Estimated by a model fitted to DFT

Task: estimate the surrogate r2SCAN+rVV10 result for C40 TaGe$_{2}$(0001) on a rhombohedral KSmS$_{2}$(0001) substrate (remark: this method failed a lab check: work of separation).
Answer: work of separation W$_{sep}$ 0.29 J/m^2